ML estimates for real and hypothetical materials (not calculations)

- Li₂UO₃ (Cmmm): ML-r²SCAN+U elastic constant (C13) 68 GPa
- MgIn₆Bi (C2/m): ML-r2SCAN meta-GGA elastic constant (C13) 35 GPa
- Mg6O5 (C2/m): ML-r²SCAN+rVV10 elastic constant (C13) 63 GPa
- CrGeSe₄ (C2/m): ML-r²SCAN+rVV10 elastic constant (C13) 31 GPa
- AgFe(TeO3)2 (Pna21): ML-r²SCAN+U elastic constant (C13) 42 GPa
- BaYMg2 (R-3m): ML-r²SCAN+rVV10 elastic constant (C13) 11 GPa
- Ni2Ag3Pd4Se12 (C2/m): ML-r2SCAN meta-GGA elastic constant (C13) 59 GPa
- NaCu₂ (R-3c): ML-r2SCAN meta-GGA elastic constant (C13) 40 GPa
- Hf₄Nb₂Fe₇ (R-3m): ML-r2SCAN meta-GGA elastic constant (C13) 86 GPa
- YCr6P6 (Amm2): ML-r2SCAN meta-GGA elastic constant (C13) 49 GPa
- Ag₂GaAlS₄ (I-4): ML-r²SCAN+rVV10 elastic constant (C13) 62 GPa
- Sc₈Co₇Ni₈Au₂ (P-3c1): ML-r2SCAN meta-GGA elastic constant (C13) 88 GPa
- CaPd4Zn2 (I4/mmm): ML-r2SCAN meta-GGA elastic constant (C13) 92 GPa
- ScRh2PdB (P4/mmm): ML-r2SCAN meta-GGA elastic constant (C13) 113 GPa
- Ba3Na2S4 (C2/m): ML-r²SCAN+rVV10 elastic constant (C13) 24 GPa
- Eu₃SiO₆ (Cmc2₁): ML-r2SCAN meta-GGA elastic constant (C13) 81 GPa
- Sc3PbS (Cmcm): ML-r²SCAN+rVV10 elastic constant (C13) 50 GPa
- Pd₉Cu₂In (P4/mmm): ML-r2SCAN meta-GGA elastic constant (C13) 157 GPa
- NbCrMnGa (Cmme): ML-r2SCAN meta-GGA elastic constant (C13) 96 GPa
- Li₂CdF₄ (P2₁/c): ML-r2SCAN meta-GGA elastic constant (C13) 43 GPa
- Ba₈Cu₄Si₉Pd₁₆Au₃ (P-4m2): ML-r2SCAN meta-GGA elastic constant (C13) 76 GPa
- Mg₃Ag₃Au₂ (Pmmm): ML-r2SCAN meta-GGA elastic constant (C13) 80 GPa
- Y₁₁MgZn₃As₃Pd₄ (P-1): ML-r2SCAN meta-GGA elastic constant (C13) 50 GPa
- Y₅SbBi₄ (I4/m): ML-r²SCAN+rVV10 elastic constant (C13) 26 GPa